# A fitted model's guesses for materials that may not exist

1. KBr(001)–Pt(111) interface: ML-r²SCAN+rVV10 with HSE06 band edges n-type barrier height 3.06 eV
2. Si–Ca–O–N glass (24.9 at.% Si, 15.2 at.% Ca, 49.7 at.% O and 10.2 at.% N): ML-r²SCAN+rVV10 (remark: a learned potential made the glass) energy of formation -2.82 eV per atom